These calculated values have been blurred a little, so none is exact.

If approximate r2SCAN+rVV10 with HSE06 band edges is used for the 2D heterostructure PbBi2Te4/Bi2Te2S, the resulting conduction band lineup (PbBi2Te4 measured from Bi2Te2S) is about 0.17 eV.
The approximate DFT (r2SCAN) number for the Gibbs free energy of grain boundary segregation of B-doped Pd at 450 K is -0.5 eV.
For reference, the approximate r2SCAN+rVV10 with HSE06 band edges valence band lineup (C measured from Zn3Mo2O9) for C(110) [Fd-3m]/Zn3Mo2O9(001) [P21/m] is 0.46 eV.
Turning to the 2D heterostructure SnSe2/SnS2, the approximate r2SCAN+rVV10 with HSE06 band edges conduction band lineup (SnSe2 measured from SnS2) amounts to about 0.22 eV.
The valence band lineup (ZnGeP2 measured from YTaO4) that approximate r2SCAN+rVV10 with HSE06 band edges assigns to ZnGeP2(100) [I-42d]/YTaO4(001) [P2/c] is 3.97 eV.
Within the approximate PBE0 approximation, the ε(3-/-) − Ev for Mg on Si's site next to interstitial H in α-quartz SiO2 (P3221) (remark: Mg_Si–H_i(-3) is lower with its parts further apart; the host may rearrange around Mg_Si–H_i(-3); Mg_Si–H_i(-3) may not be converged) takes the value about 8.5 eV.
Entry for hafnium diffusing interstitially in bixbyite Y2O3 (Ia-3, charge state +4) (remark: r2SCAN's barrier changed by -0.49 eV from the smaller supercell to the larger, so it may not be converged in the cell's size; In r2SCAN a form with the displaced host atom further from the guest, or the host further rearranged, lies up to 0.4 eV below the lowest compact form): approximate DFT (r2SCAN) Em (3D) = 1.31 eV.
The approximate hybrid DFT (HSE06) number for the pair binding energy (> 0 is attractive) for EF = Ev + Eg/2 of O(N)–O(N) in orthorhombic Si2N2O (Cmc21) (remark: the host may rearrange around O_N–O_N(0)) is about -0.54 eV.
For Sr(Zr)–Sr(Zr) in m-ZrO2 (remark: the host may rearrange around Sr_Zr–Sr_Zr(-2)), we find the approximate hybrid DFT (HSE06) metastable Ec − ε(2-/-) to be 3.88 eV.
For a Re/InP(110) stack (remark: this method failed a lab check: a barrier's change between two contacts on one III–V crystal; this method failed a lab check: a barrier's change between two nitrides or other such compounds on Si or Ge), approximate r2SCAN with HSE06 band edges gives the Ec − EF at the interface as 0.10 eV.
For the Gibbs free energy of grain boundary segregation for I in W at 700 K, the approximate DFT (r2SCAN) value is -2.03 eV.
For ruthenium diffusing interstitially in zircon-type HfSiO4 (I41/amd, charge state +1, unpaired electrons: 1) (remark: If the spin changes on the way, to 3 unpaired electrons, the barrier in r2SCAN could be as low as 1.05 eV; If the spin changes on the way, to 3 unpaired electrons, the barrier in HSE06 could be as low as 1.08 eV), we find the approximate DFT (r2SCAN) upper limit on E_mig for 3D diffusion to be about 3.01 eV.
For the GaSb/In0.375Al0.625As0.5625Sb0.4375 heterojunction, (001) orientation, at the in-plane lattice constant of GaSb, approximate HSE06 with spin–orbit coupling gives the conduction band lineup (In0.375Al0.625As0.5625Sb0.4375 measured from GaSb) as 0.0 eV.
The approximate r2SCAN+rVV10 with HSE06 band edges functional places the conduction band lineup (WSi2N4 measured from MoSeS) for WSi2N4 on MoSeS at 1.1 eV.
For amorphous Hf2La2O7 on GaAs (remark: a learned potential made the glass; this method failed its lab check), we find the approximate r2SCAN with hybrid band edges valence band offset (hole barrier) to be about 2.86 eV.
